- In$_{0.4375}$Ga$_{0.5625}$As$_{0.6875}$P$_{0.3125}$–GaAs heterointerface, strained to GaAs (001): ML-HSE06 + spin-orbit coupling (remark: this method failed a lab check) electron barrier from In$_{0.4375}$Ga$_{0.5625}$As$_{0.6875}$P$_{0.3125}$ into GaAs 0.17 eV